Estimated by a model fitted to DFT

| compound | symmetry | system | theory | remark | result |
|---|---|---|---|---|---|
| AlAs | - | Si on Al moving with a neighbouring V_Al [-2], zinc-blende | surrogate r2SCAN | - | migration enthalpy 2.31 eV |
| m-HfO2 | - | first-neighbour pair formed by the C-on-Hf substitution and the W-on-Hf substitution | ML-HSE06 | - | energy released by the reaction C_Hf(-4) + W_Hf(0) → C_Hf–W_Hf(-4) 0.88 eV |
| wurtzite BeO | P63mc | Hf_Be-Sr_Be complex | ML-HSE06 | - | binding energy of the neutral pair 0.78 eV |
| SrTiO3 | - | +3 state of the F_O-V_O pair, tetragonal | ML-r2SCAN | - | rate-limiting migration barrier 0.63 eV |
| α-quartz SiO2 | - | extra, interstitial Cr atom next to an extra, interstitial N atom | ML-HSE06 | shallow levels aren't counted | thermodynamic charge transition level (+2/+1) from the valence band 0.52 eV |
| zinc-blende GaP | F-43m | nearest-neighbor pair of a Fe_i interstitial and silicon replacing a phosphorus atom | surrogate HSE06 | - | binding energy (positive if they attract) (Fermi level at mid-gap) 0.62 eV |
| SiC | - | interstitial Mn atom in charge state 0, 3C | ML-predicted HSE06 | - | energy barrier for diffusion (excluding formation) 2.55 eV |
| cubic diamond (C) | - | Be_C-K_i pair | ML-HSE06 | - | binding energy (attraction positive) for Be_C(-2) + K_i(+1) → Be_C–K_i(-1) 3.01 eV |
| α-Al2O3 | - | Cr(i), q = 0 | ML-HSE06 | - | migration enthalpy 2.97 eV |
| TiO2 | P42/mnm | P_O–V_O pair with charge +1, rutile | ML-HSE06 | - | migration barrier 1.73 eV |
| Hf0.5Zr0.5O2 in hafnia's polar orthorhombic form, with Hf and Zr in alternate (001) planes | - | one Li atom in place of a host Zr atom immediately neighbouring Ba substituting for Zr | surrogate HSE06 | - | binding energy in the neutral charge state 1.95 eV |
| wurtzite AlN | - | nearest-neighbor pair of a C atom at an interstitial site and Mg substituting for Al | estimated HSE06 | - | binding energy for Mg_Al(-1) + C_i(+2) → Mg_Al–C_i(+1) 1.63 eV |